Estimated by a model fitted to DFT

CuAu(101)–PbWO4(101) interface; ML-r²SCAN+rVV10 (remark: this method failed a lab check: a work of adhesion's change between two substrates); separation work 0.55 J m⁻²
TmAu(110)/Ti3Ge(110); ML-r²SCAN+rVV10; ideal work of separation (W_sep) 2.5 J m⁻²
TmIn3(100)/Pm(0001); ML-r²SCAN+rVV10; ideal work of separation (W_sep) 2.35 J m⁻²
TiAl(101)–CdF2(111) interface; ML-r²SCAN+rVV10 (remark: this method failed a lab check: a work of adhesion's change between two substrates); separation work 1.93 J m⁻²
P42/mnm MoO2(100) on P2/c InNbO4(110); ML-r²SCAN+rVV10 (remark: this method failed a lab check: work of separation); ideal work of separation (W_sep) 1.18 J m⁻²
V(110) on C-ended WC(0001) (tungsten carbide structure); ML-r²SCAN+rVV10 (remark: this method has passed no lab check, and failed one on pairs that react); separation work 9.37 J m⁻²
Pm-3m AuZn(100) on Pnnm NiSb2(101); ML-r²SCAN+rVV10; ideal work of separation (W_sep) 1.82 J m⁻²
KLaS2(10-14)/BaF2(110); ML-r²SCAN+rVV10; ideal work of separation (W_sep) 0.74 J m⁻²